Calculated results with some random noise added

With approximate DFT-HSE06, we obtain for a defect pair of the N vacancy and N-site P (V_{N}–P_{N}) in GaN an Eb (energy cost of separating the pair) for (P_{N}–V_{N})[0] from P_{N}[0] + V_{N}[0] of 0.63 eV.
With approximate DFT-HSE06, we obtain for a defect pair of O-site S and Si-site Ga (S_{O}–Ga_{Si}) in α-quartz SiO2 an Eb (energy cost of separating the pair) for neutral pair from neutral constituents of 2.16 eV.
With approximate DFT-HSE06, we obtain for a defect pair of a H interstitial and Si-site vanadium in 4H-SiC (space group P6_3mc, No. 186) an Eb (energy cost of separating the pair) for (vanadium_{Si}–H_{i})[-1] from vanadium_{Si}[0] + H_{i}[-1] of 1.31 eV.
Calculations on a defect pair of the O vacancy and Hf-site Al (V_{O}–Al_{Hf}) in polar orthorhombic HfO2 (space group Pca2_1, No. 29) with approximate DFT-HSE06 yield an Eb (energy cost of separating the pair) for (Al_{Hf}–V_{O})[+1] from Al_{Hf}[-1] + V_{O}[+2] of 1.09 eV.
Calculations on migration of the Na_{Mg}–V_{Mg} pair in MgO (-3 charge state) with approximate DFT-r2SCAN (remark: The guest and the vacancy have formal charges of one sign, so they may repel, and be kept together only by the definition) yield a migration barrier for 3D percolation of 1.88 eV.
With approximate DFT-HSE06, we obtain for a vacancy of Ca next to interstitial F in CaF2 (space group Fm-3m) (remark: the host may rearrange around v_Ca–F_i(+1); the host may rearrange around v_Ca(+1); a lower state of v_Ca(+1) may be missing) an Eb (energy cost of separating the pair) for (V_{Ca}–F_{i})[+1] from V_{Ca}[+1] + F_{i}[0] of 1.09 eV.
Calculations on a defect pair of a H interstitial and the Al vacancy (H_{i}–V_{Al}) in rhombohedral LaAlO3 (space group R-3c, No. 167) with approximate DFT-HSE06 (remark: the host may rearrange around v_Al–H_i(+2); the host may rearrange around v_Al–H_i(+1)) yield a (+2/+1) level relative to the valence band maximum of 0.54 eV.
With approximate DFT-HSE06, we obtain for C on N's site next to S on N's site in wurtzite AlN (space group P63mc) a (+1/0) level's depth below the conduction band minimum of 4.04 eV.